Crystal; Functional; Remark; ε(0)
melt-quenched amorphous TeO2-Al2O3-TiO2 (molar ratio 72.2:18.3:9.5); ML-DFT-r2SCAN; a learned potential made the glass; 15.0
amorphous Sn55Hf28In9W8 oxide; ML-DFT-r2SCAN; a learned potential made the glass; 15.7
melt-quenched amorphous As62Se30Ga8; ML-DFT-r2SCAN; a learned potential made the glass; 14.7
amorphous Ti78La22 oxynitride with 44% N; ML-DFT-r2SCAN; a learned potential made the glass; 33.0